Surrogate-model predictions

Q: What does ML-predicted HSE06 give for Mg on Hf's site next to a vacancy of Zr in Hf0.5Zr0.5O2 in hafnia's polar orthorhombic form, with Hf and Zr in alternate (001) planes (remark: shallow levels aren't counted)?
A: The charge transition level (-1/-2) below the conduction band minimum is 4.03 eV.